These calculated values have been blurred a little, so none is exact.

Approximate r2SCAN (VASP, relaxed) predicts the segregation energy from the bulk for Al for Si in plane 2 (site 2, with 4 Si as neighbours) at a contact of amorphous Ti0.33Si0.67 on Si, sample 4 to be about -0.4 eV.
We report the approximate r2SCAN (Ansatz, on VASP's structure) segregation energy from the bulk for Sb for Si in plane 1 (site 1, with 1 Ti, 2 Ge and 2 Si as neighbours) at a contact of amorphous Ti0.50(Si,Ge)0.50 on Si0.5Ge0.5, sample 9 as about -0.19 eV.
Checked the approximate HSE06 with spin–orbit coupling segregation energy from the bulk for interstitial Sb in the amorphous film of an a-Ti$_{0.50}$Si$_{0.50}$/Si contact (site 2, 3 Ti and 6 Si neighbors, sample 1) and got -0.61 eV.
For the segregation energy from the bulk for substitutional As on Ge site 5 (5 Ti, 1 Ge and 1 Si neighbors) in the amorphous Ti$_{0.33}$(Si,Ge)0.67 contact film on Si$_{0.5}$Ge$_{0.5}$ (sample 2), the approximate HSE06 (VASP, unrelaxed, k points: 2) value is -1.1 eV.
For the P-for-Ge substitution at plane 3, site 1 (4-fold coordinated by Ge) in a-Ti$_{0.50}$Ge$_{0.50}$-on-Ge contact sample 2, the segregation energy from the bulk at the approximate HSE06 with spin–orbit coupling level of theory is about -0.60 eV.
